Machine-learning estimates, not calculations

When zirconium diselenide (0001) [P-3m1] grown on ScPdSb(100) [F-43m] is calculated with ML-r²SCAN+rVV10, the work of separation is 0.9 J/m². When a vanadium(110) coating on TiAl-terminated antiperovskite-type Ti3AlN(001) is calculated with ML-r²SCAN+rVV10 (remark: this method has passed no lab check, and failed one on pairs that react), the work of separation is 3.7 J/m². When cesium(110) [Im-3m] grown on TiRe(110) [Pm-3m] is calculated with ML-r²SCAN+rVV10, the work of separation is 1 J/m². When Cu3Sn(001) [Pmmn] grown on Sb2Te(0001) [P-3m1] is calculated with ML-r²SCAN+rVV10, the work of separation is 0.7 J/m². We ran ML-r²SCAN+rVV10 on NbPd3(101) [I4/mmm] grown on tribarium silicate (112) [I4/mcm] (remark: this method failed a lab check: work of separation) and found that its work of separation is 0.7 J/m². When FeNi3(111) [Pm-3m] grown on Ge2ON2(100) [Cmc2_1] is calculated with ML-r²SCAN+rVV10 (remark: this method failed a lab check: work of separation), the work of separation is 2.7 J/m². When niobium monoxide (100) [Pm-3m] grown on LiRhO2(10-14) [R-3m] is calculated with ML-r²SCAN+rVV10 (remark: this method failed a lab check: work of separation), the work of separation is 4.4 J/m². When P-3m1 ZrTe2(0001) on P6/mmm ThNi2(0001) is calculated with ML-r²SCAN+rVV10, the work of separation is 1.9 J/m². We ran ML-r²SCAN+rVV10 on diniobium carbide (100) [Pnma] grown on SrCaGe(101) [Pnma] (remark: this method failed a lab check: work of separation) and found that its work of separation is 2.1 J/m². We ran ML-r²SCAN+rVV10 on I4/mmm NbPd3(112) on Fm-3m Cu(110) and found that its work of separation is 3.5 J/m². We ran ML-r²SCAN+rVV10 on CaAg(001) [Cmcm] grown on B13C2(0001) [R-3m] and found that its work of separation is 2.6 J/m². We ran ML-r²SCAN+rVV10 on Pm-3m LuPd(100) on I41/amd Sn(101) and found that its work of separation is 2.6 J/m². When magnesium oxide (100) [Fm-3m] grown on calcium selenide (100) [Fm-3m] is calculated with ML-r²SCAN+rVV10, the work of separation is 0.4 J/m². When P63/mmc Ti2GaN(0001) on I4122 CdAs2(100) is calculated with ML-r²SCAN+rVV10 (remark: this method failed a lab check: work of separation), the work of separation is 3.3 J/m². We ran ML-r²SCAN+rVV10 on lanthanum tantalate (100) [P2_1/c] grown on sodium pentasulfide (110) [Pnma] and found that its work of separation is 0.5 J/m². When tantalum disilicide (10-10) [P6_422] grown on niobium pentoxide (001) [C2/c] is calculated with ML-r²SCAN+rVV10 (remark: this method failed a lab check: work of separation), the work of separation is 2 J/m².